Machine-learning estimates, not calculations

Calculations on R32 Ni3S2(21-31) on Pm-3m YAg(110) with ML-estimated r²SCAN+rVV10 yield a W_sep of 2.44 J/m2. Calculations on CoPt(101)/germanium(110) with ML-estimated r²SCAN+rVV10 (remark: this method failed a lab check: work of separation) yield a W_sep of 2.77 J/m2. Calculations on Fm-3m Cu(111) on P-421c Pd4S(100) with ML-estimated r²SCAN+rVV10 yield a W_sep of 3.33 J/m2. Calculations on sodium(110) on top of B-terminated rhenium diboride (0001) (rhenium diboride type) with ML-estimated r²SCAN+rVV10 (remark: this method has passed no lab check, and failed one on pairs that react) yield a W_sep of 1.52 J/m2. Calculations on Sc3InN(110)/gold(I) iodide (001) with ML-estimated r²SCAN+rVV10 (remark: this method failed a lab check: work of separation) yield a W_sep of 1.85 J/m2. With ML-estimated r²SCAN+rVV10, we obtain for P-3m1 PtSe2(0001) on R-3 NaBiO3(0001) (remark: this method failed a lab check: work of separation) a W_sep of 0.26 J/m2. Calculations on I4122 CdAs2(100) on P41212 TeO2(100) with ML-estimated r²SCAN+rVV10 yield a W_sep of 0.98 J/m2. Calculations on niobium diboride (10-11)/Nb3Au(110) with ML-estimated r²SCAN+rVV10 yield a W_sep of 4.23 J/m2. Calculations on cobalt disulfide (100)/cadmium(0001) with ML-estimated r²SCAN+rVV10 yield a W_sep of 0.74 J/m2. With ML-estimated r²SCAN+rVV10, we obtain for HoMg(100)/AlGaN2(010) [wurtzite (10-10)] (remark: this method failed a lab check: work of separation) a W_sep of 2.95 J/m2. With ML-estimated r²SCAN+rVV10, we obtain for TiW(111) [bcc (111)]/zirconium(10-11) a W_sep of 4.24 J/m2. With ML-estimated r²SCAN+rVV10, we obtain for cuprous ferrite (01-12)/lanthanum fluoride selenide (10-10) a W_sep of 0.77 J/m2. Calculations on Nb3Al2C(110)/cubic cadmium sulfide (110) with ML-estimated r²SCAN+rVV10 (remark: this method failed a lab check: work of separation) yield a W_sep of 1.98 J/m2. Calculations on La4Ti3O12(0001)/calcium orthostannate (010) with ML-estimated r²SCAN+rVV10 yield a W_sep of 1.32 J/m2. Calculations on strontium chloride (110)/SrMg2N2(10-11) with ML-estimated r²SCAN+rVV10 yield a W_sep of 0.4 J/m2. With ML-estimated r²SCAN+rVV10, we obtain for C2/m Sr2Ru3O10(100) on Pm-3m ZrIr3(100) a W_sep of 2.75 J/m2. With ML-estimated r²SCAN+rVV10, we obtain for SrPd5(0001)/pentamolybdenum trisilicide (101) a W_sep of 4.2 J/m2. With ML-estimated r²SCAN+rVV10, we obtain for ytterbium(111)/tantalum iridium telluride (001) a W_sep of 1.46 J/m2. With ML-estimated r²SCAN+rVV10, we obtain for Im-3m Ta(110) on I-42d AgInS2(101) (remark: this method failed a lab check: work of separation) a W_sep of 3.09 J/m2. With ML-estimated r²SCAN+rVV10, we obtain for Pm-3m PrMg(100) on Pm-3m SrMg(100) a W_sep of 1.33 J/m2. With ML-estimated r²SCAN+rVV10, we obtain for Hf3Si2(110)/aluminum(111) a W_sep of 3.54 J/m2. Calculations on SmRh(111)/ZnO2H2(010) with ML-estimated r²SCAN+rVV10 (remark: this method failed a lab check: work of separation) yield a W_sep of 2.09 J/m2. Calculations on thorium monotelluride (110)/Zr5Ge3(10-10) with ML-estimated r²SCAN+rVV10 yield a W_sep of 2.64 J/m2. Calculations on trimolybdenum silicide (100)/barium trisulfide (001) with ML-estimated r²SCAN+rVV10 (remark: this method failed a lab check: work of separation) yield a W_sep of 3.13 J/m2.